Estimates for ideal, clean interfaces

Formula & Method & Remark & Result \\
\hline
Au(001) in contact with orthorhombic perovskite-structured LaGaO$_3$(120) & ML-estimated r2SCAN+rVV10 & this method failed a lab check: a work of adhesion's change between two substrates & separation work 0.89 J m⁻² \\
Nb$_3$Pt(111) (Pm-3n)/Sb$_2$Te(0001) (P-3m1) stack & ML-estimated r2SCAN+rVV10 & - & ideal work of separation (W$_{sep}$) 2.72 J m⁻² \\
P63/mcm Sc5Si3(10-10) on I-4 Zr3Te(100) & ML-estimated r2SCAN+rVV10 & - & ideal work of separation (W$_{sep}$) 2.48 J m⁻² \\
MgAu(100) (Pm-3m)/BAs(100) (F-43m) stack & ML-estimated r2SCAN+rVV10 & this method failed a lab check: work of separation & ideal work of separation (W$_{sep}$) 1.8 J m⁻² \\
VNi$_3$(001) (I4/mmm)/NbAs(001) (I4$_1$md) stack & ML-estimated r2SCAN+rVV10 & - & ideal work of separation (W$_{sep}$) 5.17 J m⁻² \\
Immm K2PtS2(001) on Cmcm Al2TiO5(011) & ML-estimated r2SCAN+rVV10 & - & ideal work of separation (W$_{sep}$) 0.6 J m⁻² \\
Cmcm Pd3Te2(010) on P4/mmm NbIr(110) & ML-estimated r2SCAN+rVV10 & - & ideal work of separation (W$_{sep}$) 3.23 J m⁻² \\
Cr$_5$B$_3$(001) (I4/mcm)/ZrSe$_3$(001) (P2$_1$/m) stack & ML-estimated r2SCAN+rVV10 & this method failed a lab check: work of separation & ideal work of separation (W$_{sep}$) 3.32 J m⁻² \\
IrGe(001) (Pnma)/Zr$_2$Si(101) (I4/mcm) stack & ML-estimated r2SCAN+rVV10 & - & ideal work of separation (W$_{sep}$) 3.61 J m⁻² \\
Im-3m Fe(110) on Pm-3m MgAg(100) & ML-estimated r2SCAN+rVV10 & - & ideal work of separation (W$_{sep}$) 2.83 J m⁻² \\
Ir$_2$P(110) (Fm-3m)/ScAl$_3$(100) (Pm-3m) stack & ML-estimated r2SCAN+rVV10 & - & ideal work of separation (W$_{sep}$) 4.18 J m⁻² \\
Rb$_2$HgO$_2$(101) (I4/mmm)/KNdS$_2$(10-11) (R-3m) stack & ML-estimated r2SCAN+rVV10 & - & ideal work of separation (W$_{sep}$) 0.66 J m⁻² \\
FeAl$_3$Si$_2$(001) (Pbcn)/VFeSb(100) (F-43m) stack & ML-estimated r2SCAN+rVV10 & this method failed a lab check: work of separation & ideal work of separation (W$_{sep}$) 3.38 J m⁻² \\
P6222 NbGe2(10-10) on P21/m Ta2Se3(10-1) & ML-estimated r2SCAN+rVV10 & - & ideal work of separation (W$_{sep}$) 1.33 J m⁻² \\
K$_3$OI(110) (Pm-3m)/ZrO$_2$(100) (P4$_2$/nmc) stack & ML-estimated r2SCAN+rVV10 & - & ideal work of separation (W$_{sep}$) 0.38 J m⁻² \\
Pt(111) on MgTiO3(0001) (ilmenite structure) & ML-estimated r2SCAN+rVV10 & this method failed a lab check: a work of adhesion's change between two substrates & separation work 1.01 J m⁻² \\
TiRu(110) (Pm-3m)/YMg(110) (Pm-3m) stack & ML-estimated r2SCAN+rVV10 & - & ideal work of separation (W$_{sep}$) 3.05 J m⁻² \\
Zr(0001) on BeAl2O4(100) (olivine structure) & ML-estimated r2SCAN+rVV10 & this method failed a lab check: a work of adhesion's change between two substrates & separation work 2.29 J m⁻² \\
Y(0001) in contact with Mn5Si3-structured Ti$_5$Si$_3$(10−10) & ML-estimated r2SCAN+rVV10 & this method has passed no lab check, and failed one on pairs that react & separation work 3.05 J m⁻² \\
B(01-12) (R-3m)/Sr$_2$Ge(100) (Pnma) stack & ML-estimated r2SCAN+rVV10 & - & ideal work of separation (W$_{sep}$) 2.02 J m⁻² \\
ZrRh$_3$(100) (Pm-3m)/TaNi$_3$(010) (Pmmn) stack & ML-estimated r2SCAN+rVV10 & - & ideal work of separation (W$_{sep}$) 4.88 J m⁻² \\
SnO(001) (P4/nmm)/Ta$_3$I$_7$(001) (Cmce) stack & ML-estimated r2SCAN+rVV10 & - & ideal work of separation (W$_{sep}$) 0.2 J m⁻² \\
YGe$_3$(010) (Cmcm)/ZrMo$_2$O$_8$(001) (C2/c) stack & ML-estimated r2SCAN+rVV10 & this method failed a lab check: work of separation & ideal work of separation (W$_{sep}$) 2.83 J m⁻² \\
SrHg(110) (Pm-3m)/Pt$_3$Si(110) (C2/m) stack & ML-estimated r2SCAN+rVV10 & - & ideal work of separation (W$_{sep}$) 2.59 J m⁻² \\